Q: What does ML-r²SCAN+U give for Ti4V4Cr3InO24 (R3m)?
A: The formation energy from the elements is -2.62 eV per atom.

Q: What does ML-DFT-r2SCAN give for Au14NiPt (P4/mmm)?
A: The formation energy from the elements is 0.03 eV per atom.